Calculated results with some random noise added

approximate r2SCAN run on Y3Al5O12, La on interstitial sites in the +3 charge state, garnet (remark: r2SCAN's barrier changed by -0.34 eV from the smaller supercell to the larger, so it may not be converged in the cell's size; In r2SCAN a form with the displaced host atom further from the guest, or the host further rearranged, lies up to 0.4 eV below the lowest compact form) finished: long-range migration barrier (in all three dimensions) = 1.83 eV
approximate r2SCAN run on In0.5Ga0.5As, with In and Ga in alternate (001) planes (the real alloy is mostly random), interstitial Sb atoms in the +1 charge state (remark: The search reached its limit of time before it had tried every likely hop, so a lower path is likelier than usual) finished: kinetic barrier to long-range diffusion (along [1 0 0]) = 1.38 eV
approximate HSE06 run on AlAs, Be on the Al site paired with a Al vacancy in the -4 charge state, zinc-blende (remark: The guest and the vacancy have formal charges of one sign, so they may repel, and be kept together only by the definition) finished: diffusion barrier (in all three dimensions) = 1.77 eV
approximate HSE06 run on GeO2 (P3121), interstitially diffusing W in charge state +2, α-quartz (remark: r2SCAN's barrier changed by +0.51 eV from the smaller supercell to the larger, so it may not be converged in the cell's size; In r2SCAN a form with the displaced host atom further from the guest, or the host further rearranged, lies up to 0.1 eV below the lowest compact form) finished: energy barrier for diffusion (excluding formation) (along [0 0 1]) = 1.57 eV
approximate HSE06 run on YF3 (Pnma), interstitially diffusing Ti carrying total charge +4, orthorhombic finished: long-range migration barrier (along [0 1 0]) = 1.81 eV
approximate r2SCAN run on cubic BN, Ti on B moving with a neighbouring V_B with charge -2 finished: long-range migration barrier (in all three dimensions) = 4.45 eV
approximate r2SCAN run on LiTaO3, Sn_i [+2], rhombohedral finished: energy barrier for diffusion (excluding formation) (in all three dimensions) = 3.26 eV
approximate r2SCAN run on HfSiO4 (I41/amd), C hopping via vacancies, zircon-type, on O's site, paired with a vacancy of O, charge 0 (remark: In r2SCAN a form with the empty site further from the guest, or the host further rearranged, lies up to 0.8 eV below the lowest compact form) finished: migration barrier (along [1 0 0]) = 2.35 eV
approximate r2SCAN run on Ga2O3 (C2/m), interstitial Cu atoms carrying total charge +2, β-phase, unpaired electrons: 1 finished: kinetic barrier to long-range diffusion (along [0 1 0]) = 0.32 eV
approximate HSE06 run on HfZrO4 (Pc), migration of interstitial sodium, ordered ferroelectric, charge +1 finished: migration barrier (along [1 0 0]) = 2.31 eV
approximate HSE06 run on BeO (P63mc), +1 state of interstitial Ru, wurtzite, unpaired electrons: 1 finished: rate-limiting migration barrier (within the (0 0 1) plane) = 1.38 eV
approximate r2SCAN run on C, Sn_C + V_C complex, q = -2, diamond-cubic (remark: r2SCAN's barrier changed by -0.90 eV from the smaller supercell to the larger, so it may not be converged in the cell's size) finished: long-range migration barrier (in all three dimensions) = 9.42 eV
approximate r2SCAN run on SrTiO3 (I4/mcm), interstitial chlorine diffusion, tetragonal, charge -1 finished: migration barrier (in all three dimensions) = 1.35 eV
approximate r2SCAN run on tetragonal ZrO2, F(O) diffusing via V(O) with charge +1 (remark: At the highest saddle the closed shell isn't the lowest electronic state) finished: migration energy (within the (0 0 1) plane) = 1.5 eV
approximate r2SCAN run on AlN, -1 state of the B interstitial, wurtzite, unpaired electrons: 2 (remark: If the spin changes on the way, to 0 unpaired electrons, the barrier in r2SCAN could be as low as 0.70 eV; In HSE06 the form with 0 unpaired electrons is 0.08 eV lower, and its own barrier is 0.64 eV) finished: migration barrier (within the (0 0 1) plane) = 1.78 eV